Compound, Method, Remark, Static dielectric constant
amorphous 22Al2O3·43.9SiO2·34.1SrO, ML-DFT-r2SCAN, a learned potential made the glass, 7.9
amorphous 64.2SiO2·25.8La2O3·10.1GeO2, ML-DFT-r2SCAN, a learned potential made the glass, 12.0
amorphous 67Al2O3·21.4HfO2·8.9P2O5·2.7B2O3, ML-DFT-r2SCAN, a learned potential made the glass, 8.7
amorphous Si62Hf24Al14 oxide, ML-DFT-r2SCAN, a learned potential made the glass, 6.40